Machine-learning estimates, not calculations

Crystal	Symmetry	Case	Method	Result
4H-SiC	P6<sub>3</sub>mc	substitutional W impurity at the Si site next to a substitutional O impurity at the Si site	estimated DFT-HSE06	pair binding energy (isolated defects minus complex) for neutral pair from neutral constituents 0.96 eV
monoclinic HfO<sub>2</sub>	P2<sub>1</sub>/c	diffusion of interstitial P, 3+ charge state	ML-DFT-HSE06	migration barrier 2.71 eV
wurtzite GaN	P63mc	C on Ga's site next to Zr on Ga's site	ML-predicted DFT-HSE06	pair binding energy (isolated defects minus complex) for (C<sub>Ga</sub>–Zr<sub>Ga</sub>)[+] from C<sub>Ga</sub>[+] + Zr<sub>Ga</sub>[+] + e⁻ 0.57 eV